Compound, Space group, Method, Result
Cs3Li2CuSeS2, Cmc21, ML-DFT-r2SCAN, electronic permittivity by r2SCAN 4.1
rhombohedral CsNdS2, No. 166, ML-DFT-r2SCAN, electronic permittivity by r2SCAN 4.7
trigonal Mg6Co3O14, No. 157, "ML-HSE06, on the structure from r2SCAN+U", electronic permittivity in HSE06 5.8
Zn12P3S4I2BrO2, P21, ML-DFT-r2SCAN, electronic permittivity by r2SCAN 5.8
monoclinic KMn3AlO8, No. 8, ML-DFT-HSE06, electronic permittivity 4.8
monoclinic Eu2GeS4, No. 11, ML-DFT-r2SCAN, electronic permittivity by r2SCAN 6.2
orthorhombic Fr2TiS3, No. 63, ML-DFT-r2SCAN, electronic permittivity by r2SCAN 4.8
monoclinic HgAl4Se7, No. 7, ML-r2SCAN and r2SCAN+rVV10, electronic permittivity 5.8
LaAg(CO3)2, C2/c, ML-DFT-r2SCAN, electronic permittivity 3.1
LaTiSbO6, P2/m, ML-DFT-r2SCAN, electronic permittivity by r2SCAN 4.2
tetragonal KAlGeTe4, No. 82, ML-DFT-HSE06, electronic permittivity 6.7
monoclinic Rb4Mg3ZrO2F10, No. 15, ML-PBEsol+U, electronic permittivity 2.4